Surrogate-model predictions

Within ML-predicted HSE06, substitutional Mg on the In site as a nearest neighbour of interstitial Ni in CuAu-I ordered InGaAs2 (P-4m2) (an ordered alloy) is found to have a binding energy when E_F lies at mid-gap of 0.37 eV.

The nearest-neighbour pair of the Li interstitial and substitutional F on the N site in orthorhombic Si2N2O was studied in ML-estimated HSE06, where its defect-pair binding energy for F_N(0) + Li_i(+1) → F_N–Li_i(+1) equals 0.57 eV.

Within ML-estimated HSE06, Al on Cu's site next to In on Cu's site in cuprite Cu2O (remark: shallow levels aren't counted) is found to have a thermodynamic +2/+1 level above the valence band of 0.95 eV.

Within estimated HSE06, the nearest-neighbour configuration of interstitial Si and a single Si interstitial in Si-I is found to have a binding energy (positive if they attract) (between neutral defects) of 3.64 eV.

Within ML-predicted HSE06, a Hf atom occupying an In site paired with a N interstitial in ZB InP is found to have a complex binding energy for total charge +1 of 0.43 eV.

Within estimated r2SCAN, Be migration by the interstitial mechanism in GaSb (F-43m) (zinc-blende, charge +2) is found to have a migration barrier of 0.42 eV.

Within estimated HSE06, Al replacing a Ti atom next to Y in place of one Ti atom in anatase TiO2 is found to have a complex binding energy with E_F at the conduction band's bottom of -0.01 eV.

A nearest-neighbor pair of a Ge_Mo substitution and substitutional carbon on the sulfur sublattice in bulk 2H-MoS2 was studied in ML-HSE06, where its neutral complex dissociation energy equals 0.34 eV.